Rough figures, taken from calculations and perturbed at random

[approximate HSE06] zinc-blende SiGe (space group F-43m), vacancy of Si next to interstitial H, an ordered alloy: stabilization energy of the pair in v_Si(0) + H_i(+1) → v_Si–H_i(+1) = 1.02 eV
[approximate HSE06] bulk 2H-MoS2, substitutional C on the S site and Re occupying one Mo site side by side (remark: the donor level of Re_Mo is probably too deep): binding energy for C_S(0) + Re_Mo(+1) → C_S–Re_Mo(+1) = 0.43 eV
[approximate HSE06] wurtzite AlN (space group P63mc), Ge on the Al site paired with the N vacancy: binding energy of the +1 complex = 1.48 eV
[approximate HSE06] beta-Si3N4, nearest-neighbour configuration of the Si-on-N substitution and the B_Si substitutional defect (remark: B_Si–Si_N can rearrange into a lower defect): pair binding energy for a Fermi level at the valence band's top = 3.54 eV
[approximate r2SCAN] SiC, Sb on Si moving with a neighbouring V_Si carrying total charge +1, 3C, unpaired electrons: 2: migration energy (in all three dimensions) = 5.76 eV
[approximate HSE06] polar orthorhombic HfO2, N on the O sublattice paired with a single O vacancy at nearest-neighbour distance (remark: a level of N_O–v_O may be missing): binding energy associated with N_O(-1) + v_O(-2) → N_O–v_O(-3) = 0.05 eV
[approximate HSE06] cuprite Cu2O, Zn substituting for Cu paired with interstitial H (remark: the host may rearrange around H_i(-1)): charge-conserving binding energy for Zn_Cu(0) + H_i(-1) → Zn_Cu–H_i(-1) = 0.99 eV
[approximate HSE06] wurtzite GaN, complex of Sn replacing a Ga atom and the N vacancy: transition level below conduction band (+2/+1) = 0.67 eV
[approximate HSE06] sapphire (Al2O3), hafnium replacing an aluminum atom (remark: some electrons of Hf_Al(-2) may be the host's own): location of ε(-1/-2) above the valence band edge = 7.38 eV
[approximate HSE06] orthorhombic Si2N2O, B(i) in the +3 charge state: diffusion barrier (along [0 0 1]) = 1.7 eV
[approximate HSE06] zinc-blende GaAs, arsenic vacancy beside nitrogen at an arsenic site (remark: N_As–v_As can rearrange into a lower defect): depth of the +1/-1 level below the CBM = 0.36 eV
[approximate HSE06] cubic In2O3, one Si atom in place of a host In atom as a nearest neighbour of substitutional N on the O site: binding energy (positive if they attract) (N_O(+3) + Si_In(+1) → N_O–Si_In(+4)) = 0.5 eV